# Learned estimates of DFT results for real and hypothetical materials (not simulated directly)

With an ML model of the study of adsorption in HSE06 (starting from r²SCAN's structures), we obtain for a (0001)-oriented C₅Ti₃W₄ surface (space group R-3m) an adsorption energy of H by HSE06 of -1.1 eV.
With ML-DFT (r2SCAN), we obtain for a PdOs/a-HfO₂ gate stack (remark: a learned potential made the glass) a unrelaxed work of separation of 1.3 J/m².
Calculations on Al₇Cu₄Ga₂Mg₂Y₅ (space group R-3m) with ML-DFT (r2SCAN) yield a formation energy of -0.5 eV/atom.
With an ML model of a dielectric-dependent hybrid+SOC, we obtain for the SrSnO₃/AgTaO₃ heterojunction, pseudomorphic on NaNbO₃(001) (remark: this method failed a lab check) an electron barrier from the first layer into the second of -0.3 eV.
Calculations on Cd₂O₇SrTe₂ (space group C2) with ML-DFT (r2SCAN) yield a formation energy of -1.6 eV/atom.
With ML-DFT (r2SCAN), we obtain for GaSi₂Y₂ (space group Immm) a resistivity at 300 K of 30 μΩ cm.
With ML-r²SCAN+rVV10, we obtain for R-3m KBiS₂(10-14) on a P31c Si₃N₄(10-10) substrate (remark: this method failed a lab check) a work of separation of 1.5 J/m².
With ML-DFT (r2SCAN), we obtain for Ca2As2O5 (space group P-1) a shear modulus of 27 GPa.